Rough figures, taken from calculations and perturbed at random

[approximate HSE06] HfZrO4 [Pc, #7], hafnium–oxygen divacancy (VHf–VO), chemically ordered alloy (remark: v_Hf–v_O(-6) may not be converged; v_Hf can rearrange into a lower defect): E_b (positive means attraction) for Va_Hf′′′′ + Va_O′′ -> (Va_Hf–Va_O)′′′′′′ = -0.27 eV